These calculated values have been blurred a little, so none is exact.

Q: What is the approximate r2SCAN energy at the Ge site in the second atomic layer of Si₀.₅Ge₀.₅ relative to the main interface site for C in place of Ge or Si at the interface of Si0.5Ge0.5 on Ge(001) (1.55×10¹⁴ per cm²) (remark: the alloy is an ordered stand-in)? A: about 0.1 eV.
Modelling TiN (001) on polar orthorhombic hafnia-structured HfO₂ (100) (remark: this method failed a lab check: a work of adhesion's change between two substrates) with approximate r²SCAN+rVV10, one finds that the work of separation is 1.99 J/m².
In this work, the metastable (+1/0) CTL below the CBM for C on O's site next to Mg on Hf's site in HfZrO4 (Pc, an ordered alloy) at the approximate HSE06 level is 1.7 eV.
The value we adopt for the approximate HSE06 (0/−1) CTL below the CBM of a Ga–vacancy defect pair (Ga_Al–v_O) in theta-Al₂O₃ is 0.9 eV.
For a Hf–Zr defect pair (Hf_Si–Zr_Si) in alpha-quartz SiO₂ (#154), approximate r2SCAN gives the (+1/0) CTL above the VBM as -0.09 eV.
Result for Sn in place of Ge or Si at the interface of Si0.5Ge0.5 on Si(001) (1.69×10¹⁴ per cm²) (remark: the alloy is an ordered stand-in), approximate r2SCAN level, relative energy ΔE (Si site, Si atomic layer 6, main interface site = 0): about 0.0 eV.
